Machine-learning estimates (not calculations)

When TiN on 4H-SiC(000-1) is calculated with ML-r2SCAN, the interface energy is 1.2 J/m².
When ZrNi2Si2 on AlGaAs2(110) is calculated with ML-r2SCAN, the interface energy is 1.2 J/m².